Machine-learning estimates, not calculations

- ZrO$_2$ in P2$_1$/c, B hopping between interstitial positions, monoclinic, 1- charge state: estimated r²SCAN migration barrier 1.78 eV
- C in Fd-3m, Ti hopping between interstitial positions, diamond-cubic, 2+ charge state: estimated r²SCAN migration barrier 2.22 eV
- AlAs, migration of the Ta$_{Al}$–V$_{Al}$ pair, 1- charge state: ML-estimated r²SCAN migration barrier 1.99 eV
- GeO$_2$ in P4$_2$/mnm, C hopping between interstitial positions, rutile, neutral charge state: ML-predicted r²SCAN migration barrier 1.69 eV
- Ge in Fd-3m, Pd migration by the interstitial mechanism, diamond-cubic, charge +2: ML-HSE06 migration barrier 0.47 eV
- Si, Cr hopping between interstitial positions, 2+ charge state: ML-r²SCAN migration barrier 0.85 eV
- MgO in Fm-3m, Re migration by the vacancy mechanism, rock-salt, on Mg's site, paired with a vacancy of Mg, charge +1: estimated r²SCAN migration barrier 3.43 eV
- TiO$_2$ in I4$_1$/amd, F hopping between interstitial positions, anatase, 1+ charge state: ML-predicted r²SCAN migration barrier 1.63 eV
- GaP in F-43m, B migration by the interstitial mechanism, zinc-blende, charge +3: ML-HSE06 migration barrier 1.26 eV
- NiSi in Pnma, Ti migration by the vacancy mechanism, orthorhombic, on Si's site, paired with a vacancy of Si: ML-estimated r²SCAN migration barrier 1.61 eV
- GaAs, Mn hopping between interstitial positions, neutral charge state: surrogate r²SCAN migration barrier 0.41 eV
- Al$_2$O$_3$ in R-3c, Bi hopping between interstitial positions, corundum, 2+ charge state: ML-r²SCAN migration barrier 2.3 eV
- LiTaO$_3$ in R3c, Ru hopping between interstitial positions, rhombohedral, neutral charge state: surrogate r²SCAN migration barrier 1.39 eV
- ZnTe, migration of the Lu$_{Zn}$–V$_{Zn}$ pair, 1- charge state: surrogate HSE06 migration barrier 1.5 eV
- In$_2$O$_3$ in Ia-3, Ge hopping between interstitial positions, bixbyite, 2+ charge state: ML-estimated r²SCAN migration barrier 1.31 eV
- WSe$_2$ in P6$_3$/mmc, P hopping between interstitial positions, bulk 2H, neutral charge state: ML-r²SCAN migration barrier 1.07 eV
- Nb, migration of the H$_{Nb}$–V$_{Nb}$ pair: surrogate r²SCAN migration barrier 0.73 eV
- Au, He hopping between interstitial positions: ML-predicted r²SCAN migration barrier 0.17 eV
- AlN, Si hopping between interstitial positions, 2- charge state: estimated r²SCAN migration barrier 1.44 eV
- ordered Si$_{0.5}$Ge$_{0.5}$ in F-43m, S hopping between interstitial positions, ordered zinc-blende, 2- charge state: ML-r²SCAN migration barrier 1.24 eV
- YOF in R-3m, N migration by the interstitial mechanism, rhombohedral, charge +3: estimated r²SCAN migration barrier 1.11 eV
- ZrSiO$_4$ in I4$_1$/amd, Pd hopping between interstitial positions, zircon-type, 2+ charge state: surrogate HSE06 migration barrier 0.81 eV
- ZrN in Fm-3m, Bi migration by the vacancy mechanism, rock-salt, on N's site, paired with a vacancy of N: ML-r²SCAN migration barrier 4.12 eV
- CdTe, P hopping between interstitial positions, 3+ charge state: ML-HSE06 migration barrier 1.13 eV
- ZnS in F-43m, Zr hopping between interstitial positions, zinc-blende, 2+ charge state: estimated r²SCAN migration barrier 1.33 eV
- ordered In$_{0.5}$Ga$_{0.5}$As in P-4m2, Hf hopping between interstitial positions, ordered zinc-blende, 2+ charge state: ML-estimated r²SCAN migration barrier 1.15 eV
- SnO in P4/nmm, Y migration by the interstitial mechanism, tetragonal, charge +3: ML-HSE06 migration barrier 0.99 eV
- Ga2O3 in C2/m, P migration by the vacancy mechanism, β-phase, on O's site, paired with a vacancy of O, charge -1: ML-estimated r²SCAN migration barrier 3.78 eV
- Y$_3$Al$_5$O$_{12}$ in Ia-3d, Sn hopping between interstitial positions, garnet, neutral charge state: surrogate r²SCAN migration barrier 0.66 eV
- Si$_2$N$_2$O in Cmc2$_1$, Cr hopping between interstitial positions, orthorhombic, 3+ charge state: estimated r²SCAN migration barrier 0.75 eV
- Y2O3 in Ia-3, B migration by the interstitial mechanism, bixbyite, charge +3: estimated HSE06 migration barrier 1.96 eV
- Cu2O in Pn-3m, Sc migration by the interstitial mechanism, cuprite, charge +1: surrogate r²SCAN migration barrier 0.5 eV